Values estimated by a neural network (not calculations)

CaMnGeSe4 (P312); ML-r²SCAN+U (remark: without LO-TO splitting); highest phonon wavenumber at q = 0 (without LO–TO splitting): 300 1/cm
CaYAlHfO6 (P-1); ML-r2SCAN (remark: without LO-TO splitting); highest phonon wavenumber at q = 0 (without LO–TO splitting): 761 1/cm
Lu3CoC4 (Immm); ML-r2SCAN (remark: without LO-TO splitting); highest phonon wavenumber at q = 0 (without LO–TO splitting): 1184 1/cm
Sr3In3SeO6 (P2); ML-r2SCAN (remark: without LO-TO splitting); highest phonon wavenumber at q = 0 (without LO–TO splitting): 577 1/cm
Ba3Al3NbSi2O14 (C2/m); ML-r²SCANh (remark: without LO-TO splitting); highest phonon wavenumber at q = 0 (without LO–TO splitting): 1061 1/cm
ScMg2Rh3 (P-3m1); ML-r2SCAN (remark: without LO-TO splitting); highest phonon wavenumber at q = 0 (without LO–TO splitting): 308 1/cm
Sr2BeSb2 (Ibam); ML-r²SCANh (remark: without LO-TO splitting); highest phonon wavenumber at q = 0 (without LO–TO splitting): 417 1/cm
ZnSc4O7 (C2/m); ML-r2SCAN (remark: without LO-TO splitting); highest phonon wavenumber at q = 0 (without LO–TO splitting): 694 1/cm
BiScTa2O8 (C2/m); ML-r2SCAN (remark: without LO-TO splitting); highest phonon wavenumber at q = 0 (without LO–TO splitting): 842 1/cm
K3YSb2O6 (P-3m1); ML-PBEsol+U (remark: without LO-TO splitting); highest phonon wavenumber at q = 0 (without LO–TO splitting): 765 1/cm
AgDy(CO3)2 (Cmce); ML-r2SCAN (remark: without LO-TO splitting); highest phonon wavenumber at q = 0 (without LO–TO splitting): 1578 1/cm
Ba2PdSe (R-3m); ML-r²SCAN+rVV10 (remark: without LO-TO splitting); highest phonon wavenumber at q = 0 (without LO–TO splitting): 128 1/cm
Tl2BiInO4 (P3); ML-r2SCAN (remark: without LO-TO splitting); highest phonon wavenumber at q = 0 (without LO–TO splitting): 562 1/cm
MgHfNb2O8 (C2/c); ML-HSE06 (remark: without LO-TO splitting); highest phonon wavenumber at q = 0 (without LO–TO splitting): 861 1/cm
SrCa2Sb2 (P-3m1); ML-r²SCAN+rVV10 (remark: without LO-TO splitting); highest phonon wavenumber at q = 0 (without LO–TO splitting): 189 1/cm
Ga6Fe2Ni6TeO19 (P-1); ML-r²SCAN+U (remark: without LO-TO splitting); highest phonon wavenumber at q = 0 (without LO–TO splitting): 688 1/cm
silver fluorosulfate (C2/m); ML-r²SCAN+rVV10 (remark: without LO-TO splitting); highest phonon wavenumber at q = 0 (without LO–TO splitting): 1257 1/cm
Gd3MoO7 (P212121); ML-r²SCAN+U (remark: without LO-TO splitting); highest phonon wavenumber at q = 0 (without LO–TO splitting): 807 1/cm
Sr6TeSe3S2 (Fmm2); ML-r²SCAN+rVV10 (remark: without LO-TO splitting); highest phonon wavenumber at q = 0 (without LO–TO splitting): 220 1/cm
K2Np2O7 (C2/m); ML-r2SCAN (remark: without LO-TO splitting); highest phonon wavenumber at q = 0 (without LO–TO splitting): 801 1/cm
lithium gallate (Pna21); ML-r2SCAN (remark: without LO-TO splitting); highest phonon wavenumber at q = 0 (without LO–TO splitting): 713 1/cm
Co4ZnSe8 (I-42m); ML-r2SCAN (remark: without LO-TO splitting); highest phonon wavenumber at q = 0 (without LO–TO splitting): 285 1/cm
Nb4PbTe4 (Pbam); ML-r²SCAN+rVV10 (remark: without LO-TO splitting); highest phonon wavenumber at q = 0 (without LO–TO splitting): 269 1/cm
BaCa2(O2)3 (C2/c); ML-r²SCAN+U (remark: without LO-TO splitting); highest phonon wavenumber at q = 0 (without LO–TO splitting): 964 1/cm
Lu7Nb14Ru2S9 (R3m); ML-r2SCAN (remark: without LO-TO splitting); highest phonon wavenumber at q = 0 (without LO–TO splitting): 369 1/cm
BaGdAuSe3 (Cmcm); ML-r²SCAN+rVV10 (remark: without LO-TO splitting); highest phonon wavenumber at q = 0 (without LO–TO splitting): 178 1/cm
AgCrPtO4 (C2/m); ML-r2SCAN (remark: without LO-TO splitting); highest phonon wavenumber at q = 0 (without LO–TO splitting): 657 1/cm
Ni3Ga3Ge2NbO14 (P321); ML-r2SCAN (remark: without LO-TO splitting); highest phonon wavenumber at q = 0 (without LO–TO splitting): 849 1/cm
GaTiTaO6 (P1); ML-r2SCAN (remark: without LO-TO splitting); highest phonon wavenumber at q = 0 (without LO–TO splitting): 846 1/cm
La6CoSN6 (Pmc21); ML-r²SCAN+U+rVV10 (remark: without LO-TO splitting); highest phonon wavenumber at q = 0 (without LO–TO splitting): 572 1/cm
Sn(AsO4)F (Pnma); ML-r2SCAN (remark: without LO-TO splitting); highest phonon wavenumber at q = 0 (without LO–TO splitting): 981 1/cm
TiGe2O6 (C2/c); ML-r²SCANh (remark: without LO-TO splitting); highest phonon wavenumber at q = 0 (without LO–TO splitting): 966 1/cm